## O$_8$PbW$_2$ (#198)
ML-DFT (r2SCAN) results
electronic contribution to the dielectric constant: 3.7

## Be$_3$Se$_4$Zn (#31), Cl replacing Se
an ML model of the study of a defect (r²SCAN, against HSE06's band edges, with one trapped carrier's self-interaction removed) results
remark: further charges may be stable
mid-gap defect formation energy in the most favourable chemical-potential limit: 1.1 eV

## Imma Ca$_3$GeO(110)/I4/mmm BaO$_2$(110) heterointerface
ML-r²SCAN+rVV10 with HSE06 band edges results
valence band offset E$_v$(Ca$_3$GeO) − E$_v$(BaO$_2$): 3.7 eV

## Cu(001) in contact with Ca-terminated CaTiO$_3$(010)
ML-r²SCAN+rVV10 results
remark: this method failed a lab check
work of interfacial separation per unit area: 1.0 J/m²

## Ba$_6$SeTe$_5$ (#12)
ML-r²SCAN+rVV10 results
remark: without LO-TO splitting
highest-frequency Γ mode without LO–TO splitting: 126 cm⁻¹

## Bi3AuSe2 (P-3m1)
ML-DFT (r2SCAN) results
predicted bandgap: 0.0 eV

## Ga$_{17}$Pt$_{15}$Sn$_{12}$Zn$_{12}$ (#1)
ML-DFT (r2SCAN) results
enthalpy of formation: -0.4 eV per atom

## Ta on ZnS(001)
ML-DFT (r2SCAN) results
interfacial energy per unit area (γ$_{int}$): 0.1 J/m²

## Ca$_2$P$_3$Pa (#12), O replacing P
ML-hybrid DFT (HSE06) results
remark: further charges may be stable
(-/0) level relative to the valence band maximum: 1.4 eV

## amorphous silicon calcium phosphorus oxide (Si$_{0.72}$Ca$_{0.19}$P$_{0.09}$O$_{1.855}$)
ML-r²SCAN+rVV10 results
remark: a learned potential made the glass
formation energy: -3.0 eV per atom

## Fm-3m Ni(110) on F-43m CdSe(110)
ML-r²SCAN+rVV10 results
remark: this method failed a lab check
interface separation energy: 2.0 J/m²

## Li$_6$N$_4$Zn$_3$ (#156), (11$\bar{2}$0) face, from the bulk band edges
ML-DFT (r2SCAN) results
IP: 3.4 eV

## amorphous Se-As-Ge (22 at.% As and 13 at.% Ge, balance Se)
ML-DFT (r2SCAN) results
remark: a learned potential made the glass
static dielectric constant ε$_0$: 9

## crystalline Al3TiN4 on amorphous HfO2 with 4.5 O/nm² between them
ML-DFT (r2SCAN) results
remark: a learned potential made the glass; this method failed a lab check
EWF: 4.4 eV

## a-SiO$_2$/a-HfO$_2$ (oxide layer: 75% Sr + 25% Pm)
ML-DFT (r2SCAN) results
remark: a learned potential made the glass; this method failed a lab check; the HfO2 is largely crystalline
threshold voltage shift: -1.04 V

## Ni2TiSi2O8 (P21/c)
ML-r²SCAN+U results
hole mass: 7 m₀